compound, method, remark, result
"BaTi0.75Zr0.25O3/CaZrO3 heterostructure, (001) orientation, at the in-plane lattice constant of SrTiO3", an ML model of a dielectric-dependent hybrid+SOC, this method failed a lab check, conduction band offset E_c(CaZrO3) − E_c(BaZr0.25Ti0.75O3) 2.3 eV
"PbGeO3/Bi0.5La0.5AlO3 heterostructure, (001) orientation, at the in-plane lattice constant of LSAT", an ML model of a dielectric-dependent hybrid+SOC, this method failed a lab check, conduction band offset E_c(La0.5Bi0.5AlO3) − E_c(PbGeO3) 2.6 eV
"β-Ga1.5In0.5O3/β-Al1.5In0.25Ga0.25O3 heterostructure, (010) orientation, at the in-plane lattice constant of β-Ga2O3", an ML model of a dielectric-dependent hybrid+SOC, this method failed a lab check, conduction band offset E_c(β-Al1.5In0.25Ga0.25O3) − E_c(β-In0.5Ga1.5O3) 1.5 eV
PbZr0.75Ti0.25O3/BaZrO3 on SrZrO3(001), an ML model of a dielectric-dependent hybrid+SOC, this method failed a lab check, conduction band offset E_c(BaZrO3) − E_c(PbZr0.75Ti0.25O3) 1.0 eV